# Estimates from a network trained on simulations for materials that may not exist (not calculations)

With ML-r²SCAN, we obtain for Ti3CuAgOs9Au (#14) a T_vis of a 10 nm film of 11.8 %.
Calculations on Hf5Rh6In (Immm) with ML-r²SCAN yield an interband contribution to ε_2 at 0.75 eV of 41.4.
With ML-r2SCAN+rVV10, we obtain for Pnma LaGaO3(110) on P63mc CdSe(10-10) an interface dipole Δ of -0.97 eV.
Calculations on the LiP3H2 (10-2) surface (#14) with ML-r²SCAN yield a predicted E_g(surface) of 2.01 eV.
Calculations on CsAmS2 (#166) with ML-r2SCAN+rVV10 yield a reflectivity at 633 nm of 19.5 %.
Calculations on NiMgIrFe (#99) with ML-r²SCAN yield a square root of the mean-square Fermi velocity of 4.76 ×10⁵ m/s.
With ML-r²SCAN, we obtain for BiScSn6S16 (C2/m) a Young's modulus of elasticity of 48.5 GPa.
Calculations on Zr2Zn2Ge (Cmmm) with ML-r²SCAN yield a ρλ figure of merit along the worst transport axis of 24.9 ×10⁻¹⁶ Ω m².
With ML-r2SCAN + SOC, we obtain for LiBe2NbN3F (#61) a spin-splitting strength α in the conduction band of 0.0000 eV Å.
With ML-r²SCAN, we obtain for Sr2PdGa3 (#187) a cohesive energy (E_coh) of 3.29 eV per atom.
Calculations on Cs2SnOSe2 (#14) with ML-r²SCAN yield a gravimetric heat capacity at constant volume (298 K) of 0.252 J/g·K.
With ML-r²SCAN, we obtain for V4PaO10 (#139) a DOS at E_F of 0.206 per eV per atom.